Properties predicted by machine learning for real and hypothetical materials

We ran ML-r2SCAN+rVV10 on La54C10N21H15 glass (mass density 2.728 g cm⁻³) (remark: a learned potential made the glass) and found that its Young's modulus is 82 GPa.

When Zr40Ge15Sb45 glass is calculated with ML-r2SCAN+rVV10 (remark: a learned potential made the glass), the Young's modulus is 70 GPa.

We ran ML-r2SCAN+rVV10 on amorphous Si68Hf16W12B4 oxynitride with 47% N (remark: a learned potential made the glass) and found that its Young's modulus is 136 GPa.

When amorphous La64Al36 oxide is calculated with ML-r2SCAN+rVV10 (remark: a learned potential made the glass), the Young's modulus is 87 GPa.

When (La2O3)0.905(TiO2)0.095 glass is calculated with ML-r2SCAN+rVV10 (remark: a learned potential made the glass), the Young's modulus is 77 GPa.

We ran ML-r2SCAN+rVV10 on (MgO)0.765(In2O3)0.123(Lu2O3)0.111 glass (remark: a learned potential made the glass) and found that its Young's modulus is 120 GPa.

When Si9As10S81 glass is calculated with ML-r2SCAN+rVV10 (remark: a learned potential made the glass), the Young's modulus is 10.6 GPa.

When amorphous Nb65La35 oxide is calculated with ML-r2SCAN+rVV10 (remark: a learned potential made the glass), the Young's modulus is 73 GPa.

When Hf0.74Sc0.19Zr0.07O1.633N0.181 glass is calculated with ML-r2SCAN+rVV10 (remark: a learned potential made the glass), the Young's modulus is 151 GPa.

We ran ML-r2SCAN+rVV10 on (SiO2)0.57(ZnO)0.33(GeO2)0.1 glass (remark: a learned potential made the glass) and found that its Young's modulus is 64 GPa.

When Ge24Sb52Se24 glass is calculated with ML-r2SCAN+rVV10 (remark: a learned potential made the glass), the Young's modulus is 33.3 GPa.

When (HfO2)0.947(In2O3)0.053 glass is calculated with ML-r2SCAN+rVV10 (remark: a learned potential made the glass), the Young's modulus is 147 GPa.

We ran ML-r2SCAN+rVV10 on Ge4As35Se61 glass (remark: a learned potential made the glass) and found that its Young's modulus is 14.7 GPa.

When (Nb2O5)0.613(HfO2)0.242(SiO2)0.145 glass is calculated with ML-r2SCAN+rVV10 (remark: a learned potential made the glass), the Young's modulus is 72 GPa.

We ran ML-r2SCAN+rVV10 on (SiO2)0.55(ZrO2)0.27(CaO)0.18 glass (remark: a learned potential made the glass) and found that its Young's modulus is 79 GPa.

We ran ML-r2SCAN+rVV10 on amorphous Te19Sb12Se69 (remark: a learned potential made the glass) and found that its Young's modulus is 16.2 GPa.